# Neural-network predictions for real and hypothetical materials (not first-principles results)

| crystal | symmetry | functional | daylight transmittance of a 10 nm film [%] |
|---|---|---|---|
| monoclinic Zr4SN | C2/c | ML-DFT-r2SCAN | 23.7 |
| cubic copper palladium germanide (Cu3PdGe) | F-43m | ML-DFT-r2SCAN | 32.6 |
| La4Si12Zn | Im-3m | ML-DFT-r2SCAN | 18.3 |
| BaMg3Al2 | P-3m1 | ML-DFT-r2SCAN | 18.8 |
| Rh3Zn2Ti | P4/mmm | ML-DFT-r2SCAN | 20.9 |
| orthorhombic LaIr2Zn3 intermetallic | Cmcm | ML-DFT-r2SCAN | 31.6 |
| Yb4Ca3Pt2 | C2/m | ML-DFT-r2SCAN | 39.7 |
| cubic ScNiTi2 intermetallic | Fm-3m | ML-DFT-r2SCAN | 24.5 |
| monoclinic Sc6Mn10Al8Co12Ir9 | Pm | ML-DFT-r2SCAN | 20.1 |
| tetragonal TaNi2La intermetallic | I4/mmm | ML-DFT-r2SCAN | 20.8 |
| tetragonal Y2Ag4Tl3Sn intermetallic | P-4m2 | ML-DFT-r2SCAN | 28.5 |
| rhombohedral Hf6Pd7Al16 intermetallic | R-3m | ML-DFT-r2SCAN | 19.5 |